Surrogate-model predictions for possibly hypothetical materials

Calculations on Mn5CrAs6O24 (P1, #1) with ML-r2SCAN+U yield an effective mass of holes of 5.0 mₑ.
Calculations on the copper tantalum sulfide Cu3TaS4 (P-43m, #215) with ML-r2SCAN+rVV10 yield an effective mass of holes of 1.03 mₑ.
With ML-r2SCAN+U, we obtain for HgCu15LaSr39O64 (Cm, #8) an effective mass of holes of 6.6 mₑ.
With ML-DFT (r2SCAN), we obtain for Pr3Si2O8Cl (C2/c) an effective mass of holes of 4.6 mₑ.